Estimated by a model fitted to DFT

When cubic YH2(111)/marcasite-type CuSe2(101) is calculated with ML-estimated r2SCAN+rVV10, the ideal work of separation (W_sep) is 2.38 J/m².

When hexagonal Nb4AlC3(0001)/tetragonal V5Si3(101) is calculated with ML-estimated r2SCAN+rVV10, the ideal work of separation (W_sep) is 4.5 J/m².

When cubic Ta3Al2C(110)/tetragonal Nb3Si2(100) is calculated with ML-estimated r2SCAN+rVV10, the ideal work of separation (W_sep) is 4.19 J/m².

When tetragonal TaO2(110)/cubic SrZrO3(100) is calculated with ML-estimated r2SCAN+rVV10 (remark: this method failed a lab check: work of separation), the ideal work of separation (W_sep) is 2.08 J/m².